These notes report only estimates from a machine-learned model of what the named methods would give, not calculations or measurements. Some random noise has been added.

The ML-estimated HSE06 hybrid DFT functional places the pair binding energy for neutral defects (> 0 is attractive) for Fe on B's site next to N on As's site in cubic BAs (F-43m) at 2.48 eV.
Result for Cu (111) bonded to SnO2 (101) with oxygen at an areal density of 4.9 nm^-2 in between (remark: not checked against measurements), ML-estimated r2SCAN meta-GGA level, interfacial work of separation: 1.7 J m⁻².
Going by ML-estimated HSE06 hybrid DFT, the binding energy (> 0 is attractive) for neutral defects for a Bi–vacancy defect pair (BiZn–VZn) in zinc-blende ZnTe should be about 2.2 eV.
In this work, the binding energy E_b (neutral defects, > 0 is attractive) for the N-Ru pair (N_{i}–Ru_{Zn}) in cubic zinc(II) selenide at the ML-estimated HSE06 hybrid DFT level is 3.54 eV.
Note that the ML-estimated r2SCAN meta-GGA best-site segregation energy (interface minus semiconductor interior) for an interstitial chromium atom located at the Si (001)/Er5Si3 (Mn5Si3 type) boundary (remark: an idealized interface) is about -2.1 eV.
According to ML-estimated HSE06 hybrid DFT, the binding energy (positive if they attract) (between neutral defects) for the beryllium–scandium complex (Be_Zn–Sc_i) in zinc-blende ZnTe equals 0.8 eV.
[ML-estimated r2SCAN+rVV10] The relaxed separation work (lower of the values for leaving the impurity on the film or on the substrate) for the interface between CuZn (110) and MoB2 (01-12) containing 4.6e14 atoms/cm² of oxygen (remark: this method has passed no lab check, and failed one on pairs that react) is 1.9 J m⁻².
At the ML-estimated r2SCAN meta-GGA level, the relaxed interfacial work of separation for the Au (001)/TaB (101) interface after the addition of 11.4 atoms/nm² of hydrogen (remark: not checked against measurements) is about 1.13 J m⁻².
The pairing energy (neutral pair from neutral constituents, energy released on pairing) obtained with ML-estimated HSE06 hybrid DFT for B at an interstitial site neighboring Mo at an interstitial site in diamond-cubic Ge (Fd-3m) is about 2.0 eV.
If you need the relaxed work of adhesion for Au (001)/Si-terminated CoSi (111) with a sheet density of 5.3e14 hydrogen atoms per cm² between film and substrate (remark: this method has passed no lab check, and failed one on pairs that react), ML-estimated r2SCAN+rVV10 gives 1.98 J m⁻².
Evaluating the binding energy (positive if they attract) (between neutral defects) for Ru on Si's site next to interstitial N in zinc-blende SiGe (F-43m, an ordered alloy) with ML-estimated HSE06 hybrid DFT gives about 1.26 eV.
Within the ML-estimated r2SCAN meta-GGA approximation, the interface segregation energy (referenced to the dopant inside the semiconductor, negative if the best interface site attracts it) for ErSb on Si (110) with sulfur substituting for Si at the interface (remark: an idealized interface) takes the value about -2.96 eV.
As for the CrGe/Si (111) heterointerface hosting nitrogen substituting for Si (remark: an idealized interface), the interface segregation energy (lowest-energy interface site minus semiconductor bulk site) with ML-estimated r2SCAN meta-GGA comes out at about -2.5 eV.
